Compound  Space group  Case  Theory  Remark  Result
Ta4Pt5Zn  P4/mmm  (110) surface  ML-r2SCAN  -  electron work function 4.8 eV
largely disordered NiTa/a-Al<sub>2</sub>O<sub>3</sub> gate stack, with 4.5 O/nm² at the interface  -  -  ML-r2SCAN  a learned potential made the glass  unrelaxed work of adhesion 2.7 J/m^2
Ba<sub>2</sub>Sb<sub>2</sub>O<sub>7</sub>  Fd-3m  -  ML-r2SCAN  without LO-TO splitting  highest phonon wavenumber at q = 0 (without LO–TO splitting) 713 cm^-1
DyPdSn  P-62m  -  ML-r2SCAN  -  unscreened plasma frequency 3.1 eV
Cs<sub>2</sub>ZnSi<sub>4</sub>  Fddd  -  ML-r2SCAN  -  electron effective mass m* 0.8 m_e
amorphous Al58Sb33Sc9 oxide  -  -  ML-r2SCAN  a learned potential made the glass  energy of formation per atom -2.7 eV/atom
interface of β-Al<sub>0.5</sub>In<sub>0.25</sub>Ga<sub>1.25</sub>O<sub>3</sub> with β-Al<sub>1.25</sub>In<sub>0.25</sub>Ga<sub>0.5</sub>O<sub>3</sub>, pseudomorphic on β-Al<sub>1.25</sub>Ga<sub>0.75</sub>O<sub>3</sub>(−201)  -  -  an ML model of a dielectric-dependent hybrid with spin–orbit coupling  this method failed a lab check  hole barrier from β-Al<sub>0.5</sub>In<sub>0.25</sub>Ga<sub>1.25</sub>O<sub>3</sub> into β-Al<sub>1.25</sub>In<sub>0.25</sub>Ga<sub>0.5</sub>O<sub>3</sub> 0.3 eV
melt-quenched amorphous Ge<sub>0.67</sub>Te<sub>0.15</sub>Se<sub>0.18</sub>  -  -  ML-r²SCAN+rVV10  a learned potential made the glass  Young's modulus 46 GPa